Estimates for ideal, clean interfaces

Fm-3m Pt(111)/I4/mcm Ni2B(110) by surrogate r²SCAN+rVV10 → work of interfacial separation 4.2 J/m²
Fm-3m Ag(100)/P6_3/mmc Re(10-10) by surrogate r²SCAN+rVV10 → work of interfacial separation 3.32 J/m²
Fm-3m GdSb(100)/P-3m1 SnS2(0001) by surrogate r²SCAN+rVV10 (remark: this method failed a lab check: work of separation) → work of interfacial separation 1.25 J/m²
P6/mmm CoSn(10-10) on Fm-3m TiC(100) by surrogate r²SCAN+rVV10 → work of interfacial separation 2.22 J/m²